Estimated by a model fitted to DFT

{"formula": "I4/mcm W5Si3(110) on Pm-3m LaPb3(110)", "xc": "ML-r2SCAN+rVV10", "work of separation [J/m²]": 2.4}